# Machine-learning estimates for possibly hypothetical materials

We ran ML-r²SCAN on CaAu5Si2 in Immm and found that its density of states at the Fermi energy is 0.303 per eV per atom.
When LaAgAuSi2 in I-4m2 is calculated with ML-r²SCAN, the density of states at the Fermi energy is 0.245 per eV per atom.
When NbCo₆Zn₅ in #65 is calculated with ML-r²SCAN, the density of states at the Fermi energy is 0.465 per eV per atom.
When Pt₃Sn₂Bi in #63 is calculated with ML-r²SCAN, the density of states at the Fermi energy is 0.402 per eV per atom.
We ran ML-r²SCAN on BaY₂Zn in #160 and found that its density of states at the Fermi energy is 0.76 per eV per atom.
We ran ML-r²SCAN on Mn₃Al₂Ge in #65 and found that its density of states at the Fermi energy is 0.397 per eV per atom.
We ran ML-r²SCAN on ordered Ta₃.₇₅Nb₁.₂₅NiMoW₃ in #123 and found that its density of states at the Fermi energy is 0.592 per eV per atom.
We ran ML-r²SCAN on Fe3PtBi4 in Pm and found that its density of states at the Fermi energy is 0.521 per eV per atom.
We ran ML-r²SCAN on La5Al2In in I4/mcm and found that its density of states at the Fermi energy is 0.85 per eV per atom.
We ran ML-r²SCAN on Mg₂Ni₉Ge in #123 and found that its density of states at the Fermi energy is 0.669 per eV per atom.
We ran ML-r²SCAN on La3CoAu3Sn2 in P-62m and found that its density of states at the Fermi energy is 0.522 per eV per atom.
We ran ML-r²SCAN on Co2HfNi in P63/mmc and found that its density of states at the Fermi energy is 0.72 per eV per atom.
When CaAu₆Zn₂ in #12 is calculated with ML-r²SCAN, the density of states at the Fermi energy is 0.285 per eV per atom.
When TiNbMgRu in P4mm is calculated with ML-r²SCAN, the density of states at the Fermi energy is 0.599 per eV per atom.
We ran ML-r2SCAN+U on Ag2NiF6 in P42/mnm and found that its density of states at the Fermi energy is 0.149 per eV per atom.
When Ca₂ThMgTe₄ in #10 is calculated with ML-r2SCAN+rVV10, the density of states at the Fermi energy is 0.379 per eV per atom.